Machine-learning estimates, not calculations

hexagonal Mg (10-11) on cubic GaAs (100) by ML-predicted r2SCAN+rVV10 (remark: this method failed a lab check: work of separation) -> work of separation 1.32 J/m²
cubic V3Sb (100) on rhombohedral Zr3O (10-11) by ML-predicted r2SCAN+rVV10 -> work of separation 3.48 J/m²
R-3m As(0001) on Pmmn Cu3Al(100) by ML-predicted r2SCAN+rVV10 -> work of separation 1.14 J/m²
Ti (0001) deposited on tungsten carbide-structured TaN (10−10) by ML-predicted r2SCAN+rVV10 (remark: this method has passed no lab check, and failed one on pairs that react) -> work of separation 4.51 J/m²
hexagonal CaAgP (10-10) on cubic GeTe (100) by ML-predicted r2SCAN+rVV10 -> work of separation 1.24 J/m²
Ti(0001) on ZrO2(100) (polar orthorhombic hafnia structure) by ML-predicted r2SCAN+rVV10 (remark: this method failed a lab check: a work of adhesion's change between two substrates) -> work of separation 3.17 J/m²
F-43m AlAs(100) on I4/mmm Sr3Ti2O7(001) by ML-predicted r2SCAN+rVV10 -> work of separation 1.66 J/m²
Ce (001) deposited on Al-terminated AlB2 (0001) by ML-predicted r2SCAN+rVV10 (remark: this method has passed no lab check, and failed one on pairs that react) -> work of separation 2.29 J/m²
hexagonal Zr5Al3C (10-10) on rhombohedral RbSmO2 (10-11) by ML-predicted r2SCAN+rVV10 (remark: this method failed a lab check: work of separation) -> work of separation 0.99 J/m²
rhombohedral Al2O3 (01-12) on monoclinic ScTaO4 (110) by ML-predicted r2SCAN+rVV10 -> work of separation 1.54 J/m²
tetragonal VNi3 (101) on orthorhombic Pt2Ge3 (001) by ML-predicted r2SCAN+rVV10 -> work of separation 3.77 J/m²
chalcopyrite MgGeAs2 (110) on tetragonal Ba2ZnN2 (001) by ML-predicted r2SCAN+rVV10 -> work of separation 0.74 J/m²
monoclinic Co2Al9 (011) on 6H SiC (0001)B by ML-predicted r2SCAN+rVV10 (remark: this method failed a lab check: work of separation) -> work of separation 3.51 J/m²
Pnma Co2Si(101) on P63/mmc Ru(10-10) by ML-predicted r2SCAN+rVV10 -> work of separation 5.44 J/m²
cubic Si (111) on rhombohedral CdCl2 (0001) by ML-predicted r2SCAN+rVV10 -> work of separation 0.26 J/m²
orthorhombic AuSn4 (001) on α2-Ti3Al (0001) by ML-predicted r2SCAN+rVV10 -> work of separation 2.62 J/m²